Estimates, from a fitted model

# ML-estimated energy gap [eV]
Cu1.92O0.78N0.237Cl0.063 is 2.16
Cu2GeSe1.15S1.85 is 1.39
ZnY0.06Sc1.94S4 is 2.09
HgLa2S4 (P63mc, No. 186) is 2.44
NaGa0.7Al0.3Ge3Se8 is 2.34
Cs3TaCrCl3O16 is 3.09
LiTbTe2 is 1.68
NbO1.94S0.06 is 0.66
Nd1.99Er0.01S3 is 2.66
BaBiTe2.91Se0.09 is 0.34
AgAlO4Zn2 is 2.57
NaI0.01Br0.99O2 is 3.03
BN0.98S0.02 is 5.77
AgHo3GeS7 is 2.51
CuGa0.76Sn0.24S2 is 1.88
Sn0.03Ca0.97Se is 3.84
SnMgLi2Se4 is 2.28
Ba7CaRh2O12 is 0.90
Pb0.4Ca0.27Mn0.03Sr0.3MoO4 is 3.05
NaHo2Cu3S5 is 2.19
AgBiPbS0.6Se2.4 is 0.44
ZnIn2Te0.98Se3.02 is 1.72
Fe6NbRb3S11 is 0.74
Ce0.78Ti0.22O2 (Fm-3m, No. 225) is 2.95